Approximate values from a learned model for possibly hypothetical materials

AlBa₃FeMg₂Pd₄ (R3m, #160)
functional: ML-r²SCAN
interband ε2 (0.5 eV): 57

Mg2VFe4H8 (P-1)
functional: ML-r²SCAN
interband ε2 (0.5 eV): 22.6

AuC₂IrMo₄ (P6̄m2, #187)
functional: ML-r²SCAN
interband ε2 (0.5 eV): 79

Ba₂CuNiSb₂ (P6̄m2, #187)
functional: ML-r²SCAN
interband ε2 (0.5 eV): 12.7

Co₄V₃Zn (P4/mmm, #123)
functional: ML-r²SCAN
interband ε2 (0.5 eV): 43.6

Cu₂Mg₉PtSn₂Zn₄ (Pmmm, #47)
functional: ML-r²SCAN
interband ε2 (0.5 eV): 127

Cu₃In (Fm3̄m, #225)
functional: ML-r²SCAN
interband ε2 (0.5 eV): 9.8

F₁₂Hg₃Rb₄ (R3̄m, #166)
functional: ML-r²SCAN
interband ε2 (0.5 eV): 3.98

As₄CeIr₆Si₂Sn₃ (P6̄m2, #187)
functional: ML-r²SCAN
interband ε2 (0.5 eV): 38.2

NiSeSn (P2₁3, #198)
functional: ML-r2SCAN+rVV10
interband ε2 (0.5 eV): 21.7

Al5Zn5Cr2Pd12 (P4/mbm)
functional: ML-r²SCAN
interband ε2 (0.5 eV): 91

La2YZr18Pt18 (C2)
functional: ML-r²SCAN
interband ε2 (0.5 eV): 84

Mg₃NSi (Pm3̄m, #221)
functional: ML-r²SCAN
interband ε2 (0.5 eV): 28.9

Al₃IrLa (I4mm, #107)
functional: ML-r²SCAN
interband ε2 (0.5 eV): 62

AuNa₃Pt₂ (P4/mmm, #123)
functional: ML-r²SCAN
interband ε2 (0.5 eV): 19.6

BIrNi₂SrZr (P3̄m1, #164)
functional: ML-r²SCAN
interband ε2 (0.5 eV): 49

Al₅Ba₂Pt (Cmcm, #63)
functional: ML-r²SCAN
interband ε2 (0.5 eV): 53

ScTi8Fe2Co2 (I4/mmm)
functional: ML-r²SCAN
interband ε2 (0.5 eV): 63

Ca₂Ni₄Sb₃Zn (P4̄m2, #115)
functional: ML-r²SCAN
interband ε2 (0.5 eV): 55

Au₄Ta₃Y₃Zn₇ (I4/mmm, #139)
functional: ML-r²SCAN
interband ε2 (0.5 eV): 67

GaRe₂Zr₃ (P3̄m1, #164)
functional: ML-r²SCAN
interband ε2 (0.5 eV): 50

Co₄In₃MgSr₁₂ (P3, #143)
functional: ML-r²SCAN
interband ε2 (0.5 eV): 51

Al₃ScTi₂₀ (Fmm2, #42)
functional: ML-r²SCAN
interband ε2 (0.5 eV): 88

SiZr₃ (Pm3̄n, #223)
functional: ML-r²SCAN
interband ε2 (0.5 eV): 84

Nb₇V₅ (C2/m, #12)
functional: ML-r²SCAN
interband ε2 (0.5 eV): 140

GaSb₂Sc (C222₁, #20)
functional: ML-r2SCAN+rVV10
interband ε2 (0.5 eV): 37.0

Bi₂Sn₂Zr₅ (Cmce, #64)
functional: ML-r2SCAN+rVV10
interband ε2 (0.5 eV): 65

GePd₃Tm₄ (Pmm2, #25)
functional: ML-r²SCAN
interband ε2 (0.5 eV): 58

Ba₂Pd₄Si₃Zn (P4̄m2, #115)
functional: ML-r²SCAN
interband ε2 (0.5 eV): 70

Ga₂SiSr (P6₃/mmc, #194)
functional: ML-r²SCAN
interband ε2 (0.5 eV): 26.0

MnTa₅Zn₄ (P4/mmm, #123)
functional: ML-r²SCAN
interband ε2 (0.5 eV): 49

Ca6Au5Sn (Cmmm)
functional: ML-r²SCAN
interband ε2 (0.5 eV): 88